crystal; method; remark; n-type barrier height [eV]
PtAl2 deposited on AlN (10-10); ML-r²SCAN with HSE06 band edges; this method failed a lab check; 2.83
ScRh3 deposited on InAs (001); ML-r²SCAN with HSE06 band edges; this method failed a lab check; -0.44
YRh5 deposited on BeTe (001); ML-r²SCAN with HSE06 band edges; this method failed a lab check; 1.80
TaB deposited on Ga2AsP (110); ML-r²SCAN with HSE06 band edges; this method failed a lab check; 0.92
ZrNi2Ga deposited on AlGaSb2 (001); ML-r²SCAN with HSE06 band edges; this method failed a lab check; 0.37
Au2Bi deposited on β-Ga2O3 (100); ML-r²SCAN with HSE06 band edges; this method failed a lab check; 0.55
YAu deposited on SiGe (110); ML-r²SCAN with HSE06 band edges; this method failed a lab check; 0.57
Hf3Ge2 on 4H-SiC(0001); ML-r²SCAN with HSE06 band edges; this method failed a lab check; 0.95
ZrRu deposited on InAlAs2 (001); ML-r²SCAN with HSE06 band edges; this method failed a lab check; 0.46
Ti3Pd5 deposited on ZnO (0001); ML-r²SCAN with HSE06 band edges; this method failed a lab check; -0.73
PdSn3 deposited on BAs (001); ML-r²SCAN with HSE06 band edges; this method failed a lab check; 1.32
PtGa2 deposited on AlGaAs2 (110); ML-r²SCAN with HSE06 band edges; this method failed a lab check; 1.04
Pt3Sn deposited on 6H-SiC (000-1); ML-r²SCAN with HSE06 band edges; this method failed a lab check; 0.79
Hf2Ga3 deposited on InGaAs2 (110); ML-r²SCAN with HSE06 band edges; this method failed a lab check; -0.16
VRh3 on SiGe(001); ML-r²SCAN with HSE06 band edges; this method failed a lab check; 0.77
Tl deposited on 3C-SiC (001); ML-r²SCAN with HSE06 band edges; this method failed a lab check; 0.52
ScRe2 deposited on Si (111), with interfacial La; ML-r²SCAN with HSE06 band edges; this method failed a lab check; 0.27
PtGe2 deposited on Si (001); ML-r²SCAN with HSE06 band edges; this method failed a lab check; 0.72
Ni2Ga3 deposited on Si (001); ML-r²SCAN with HSE06 band edges; this method failed a lab check; 0.54
V3Sb deposited on Si (110); ML-r²SCAN with HSE06 band edges; this method failed a lab check; 0.42
YSe on 3C-SiC(001); ML-r²SCAN with HSE06 band edges; this method failed a lab check; 0.66
VPd3 on β-Ga2O3(010); ML-r²SCAN with HSE06 band edges; this method failed a lab check; 0.48
Nb6C5 deposited on 3C-SiC (001); ML-r²SCAN with HSE06 band edges; this method failed a lab check; 0.32
Ir2P deposited on SiGe (110); ML-r²SCAN with HSE06 band edges; this method failed a lab check; 0.71